Compound; Symmetry; System; Theory; Remark; Result
GaAgBi; F-43m; -; ML-r2SCAN; -; shear elastic modulus 7.4 GPa
NaCeSe2(10-14) surface; R-3m; -; ML-r²SCAN+rVV10; -; surface energy 0.52 J m⁻²
Si0.96875Sn0.03125/Si0.03125Ge0.96875 heterostructure, strained to Si0.75Ge0.25 (001); -; -; ML-HSE06+SOC; this method failed a lab check; ΔE_c (Si0.03125Ge0.96875 relative to Si0.96875Sn0.03125) 0.46 eV
melt-quenched amorphous P0.79Ge0.14B0.07O2.187N0.115; -; -; ML-r²SCAN+rVV10; a learned potential made the glass; energy of formation -2.16 eV per atom
Co2Ti3O8; R-3m; -; ML-r²SCAN+U and HSE06; -; low-frequency dielectric constant 47.9
melt-quenched amorphous (La2O3)0.92(B2O3)0.08; -; -; ML-r2SCAN; a learned potential made the glass; zero-frequency dielectric constant 25.7
Sn(100)/wolframite-structured ZnWO4(010) interface; -; -; ML-r²SCAN+rVV10 with HSE06 band edges; -; Φ_Bn 0.56 eV
BaBiTaO6; F-43m; migration of the tantalum vacancy, ion charge: 2, path: the easiest; ML-r²SCAN on a learned potential's paths; -; migration barrier E_m 2.91 eV
melt-quenched amorphous Ta63C30H7 (density 2.522 g/cm³); -; -; ML-r²SCAN+rVV10; a learned potential made the glass; energy of formation -0.07 eV per atom
melt-quenched amorphous (SnO2)0.83(GeO2)0.17; -; -; ML-r²SCAN with HSE06's shift; "a learned potential made the glass; this method failed a lab check"; estimated Tauc bandgap E_g 2.32 eV
melt-quenched amorphous Hf0.61Ba0.39O1.073N0.358; -; -; ML-r²SCAN+rVV10; a learned potential made the glass; Young's modulus 79 GPa
GaNb3N6; Pna21; substitutional phosphorus impurity at the nitrogen site; ML-r²SCAN with HSE06 band edges; further charges may be stable; transition level ε(+/0) measured from the VBM 1.30 eV
LuSc3O6; Ia-3; at a temperature of 300 K; ML-r2SCAN; -; lattice thermal conductivity without isotope scattering 9.8 W/m·K
Cmc21 Zn2PN3(100) on P63/mmc MoS2(0001); -; -; ML-r²SCAN+rVV10 with HSE06 band edges; -; ΔE_v (Zn2PN3 relative to MoS2) -0.01 eV
barium magnesium tungstate (Ba2MgWO6); Fm-3m; substitutional potassium impurity at the barium site; ML-DD-RSH-CAM; further charges may be stable; transition level ε(0/-) measured from the VBM 1.58 eV
ordered CdAs4RhI0.5Cl1.5; P21; -; ML-r²SCAN+rVV10; -; K_0 50.7 GPa